Estimated by a model fitted to DFT

At the surrogate HSE06 level, Al occupying one Hf site as a nearest neighbour of substitutional Br on the O site in HfO2 (Pca21) shows a binding energy of the -2 complex of 0.89 eV. According to ML-predicted HSE06, a N interstitial beside a Sc_Ga substitution in wurtzite GaN (P63mc) has a neutral complex dissociation energy of 0.52 eV. At the ML-HSE06 level, Te on the As sublattice with a single Ti atom replacing Ga as its nearest neighbour in zinc-blende GaAs shows a pair binding energy at total charge +2 of -0.31 eV. According to estimated HSE06, the Be_Si-F_i complex in low quartz (SiO2) has a E_B (neutral) of 1.95 eV. At the surrogate HSE06 level, substitutional In on the Al sublattice next to a Si atom occupying an Al site in theta-Al2O3 shows a binding energy (positive if they attract) (between neutral defects) of 0.18 eV. According to ML-predicted HSE06, Sn on the Ge sublattice paired with a single Mn interstitial at nearest-neighbour distance in zinc-blende SiGe (an ordered alloy) has a binding energy for Sn_Ge(0) + Mn_i(+1) → Sn_Ge–Mn_i(+1) of 0.17 eV. At the ML-estimated HSE06 level, Li on Ga's site next to Mo on Ga's site in β-Ga2O3 shows a reaction energy gain for Li_Ga(-1) + Mo_Ga(+2) → Li_Ga–Mo_Ga(+1) of 2.23 eV. At the ML-HSE06 level, the Zr_Ge substitutional defect immediately neighbouring interstitial F in quartz-type GeO2 shows a binding energy associated with Zr_Ge(0) + F_i(0) → Zr_Ge–F_i(0) of 0.68 eV.